Approximate values from a learned model (not first-principles results)

Calculations on largely disordered Zr3Ni on top of HfO2, with 4.5 O/nm² at the interface with ML-DFT-r2SCAN (remark: a learned potential made the glass; this method failed a lab check) yield an effective work function of 3.6 eV.

Calculations on La2Fe2Ti3 in C2/m with ML-r2SCAN, quasi-harmonic to first order yield a mean linear thermal expansion at 300 K by r2SCAN of 11 10⁻⁶/K.

Calculations on a-Bi0.46Si0.27Ta0.19Al0.08O1.825 with ML-r2SCAN+rVV10 (remark: a learned potential made the glass) yield a Young's modulus of 63 GPa.

Calculations on the (312) surface of BaPtSn2Ge in I4mm with ML-DFT-r2SCAN yield a work function of 3.5 eV.

Calculations on Ga3Nb on top of Al2O3 with ML-DFT-r2SCAN (remark: a learned potential made the glass; this method failed a lab check) yield an effective work function of 4.1 eV.

Calculations on a-AlSiLaOxNy (Al:Si:La = 42:38:20, O:N = 62:38) with ML-DFT-r2SCAN (remark: a learned potential made the glass) yield a formation energy of -2.4 eV/atom.

With ML-DFT-r2SCAN, we obtain for Pb4NiSb6S14 in P21/c a hole mass of 2.3 m_e.

With ML-DFT-r2SCAN, we obtain for KWTaO6 in Ima2 a mean electron mass of 2.5 m_e.

Calculations on a (10-12) slab of Na3HP2O7 in P-62c (from the bulk band edges) with ML-DFT-HSE06 yield an ionization energy of 7.4 eV.

Calculations on a (1 3 1) slab of Hf5TiY6 in C2/m with ML-RPBE yield an adsorption energy of Cl by RPBE of -2.8 eV.

With ML-DFT-r2SCAN, we obtain for the (20-1) surface of V2S3 in C2/m a surface energy of 0.3 J/m2.

With ML-RPBE, we obtain for a (1 0 2) slab of Pd2ZnAl in P4/mmm an adsorption energy of O by RPBE of -0.1 eV.

Calculations on Sc5Si3 on Si(111), with segregated O with ML-DFT-r2SCAN yield an interface energy of -1.1 J/m².

Calculations on a (1 0 2) slab of BaCdSe2 in I-42d with ML-r2SCAN+rVV10 yield a surface energy of 0.5 J/m2.

Calculations on Na2BeSe2 in Ibam with ML-DFT-HSE06 yield a predicted band gap of 3.8 eV.

Calculations on a-Al0.19Ga0.08Se0.73 with ML-r2SCAN+rVV10 (remark: a learned potential made the glass) yield a density of 4.1 g/cm³.

Calculations on Y4Ag2ZnAl in R-3m with ML-DFT-r2SCAN yield a predicted band gap of 0.0 eV.

With ML-r2SCAN+rVV10, we obtain for P-421c Pd4S(100) on F-43m InSb(110) (remark: this method failed a lab check) a work of separation of 2.5 J/m².

Calculations on Lu13Mo3N16 in Cmmm with ML-DFT-r2SCAN yield an energy of formation of -1.7 eV/atom.

Calculations on Tl2Ag2GeS4 in Fmm2 with ML-evGW0 yield a predicted band gap of 2.0 eV.

With ML-r2SCAN+rVV10, we obtain for Tl4GaI5 in I4 a hole mass of 0.5 m_e.

With ML-r2SCAN with HSE06's shift, we obtain for a-Hf0.8Nb0.2O2.1 (remark: a learned potential made the glass; this method failed a lab check) a predicted Tauc gap of 4.4 eV.

Calculations on HoGaO3 in R-3c with ML-r2SCAN, quasi-harmonic to first order yield a mean linear thermal expansion at 300 K by r2SCAN of 8 10⁻⁶/K.

Calculations on NiInPuO6 in P-31c with ML-r2SCANh (remark: without LO-TO splitting) yield a top optical phonon of 728 cm-1.

With ML-r2SCAN with HSE06 band edges, we obtain for a chromium substitutional on zinc in Cu2ZnGeSe4 in I-42m (remark: further charges may be stable) a transition level above valence band (+1/0) of 0.3 eV.

Calculations on a neutral S vacancy in La3FeSiS7 in P63 (S-rich) with ML-DFT-r2SCAN yield a defect formation energy of 3.2 eV.

Calculations on a (11-20) slab of InCu5Sn2Ir3Rh18 in P6/mmm with an ML model of the study of adsorption in HSE06 (starting from r2SCAN's structures) yield an adsorption energy of CO by HSE06 of -2.3 eV.

With ML-DFT-r2SCAN, we obtain for a-Al0.09Sn0.08Ta0.04B0.79 (remark: a learned potential made the glass; the modulus is about 15% above a fully relaxed glass's) a Young's modulus of 175 GPa.

With ML-DFT-r2SCAN, we obtain for a-BAlZrOxNy (B:Al:Zr = 42:29:29, O:N = 53:47) (remark: a learned potential made the glass) a static dielectric constant of 13.

Calculations on BaMg4Ag2 in P42/mnm with ML-DFT-r2SCAN yield a predicted band gap of 0.0 eV.

Calculations on a (1 0 -1) slab of CuHAsO4·H2O in P-1 with ML-r2SCAN+U yield a surface energy of 0.3 J/m2.

With ML-r2SCAN with HSE06 band edges, we obtain for a silver vacancy in Ag2PO3F in C2/c (remark: further charges may be stable) a transition level above valence band (0/-1) of 1.2 eV.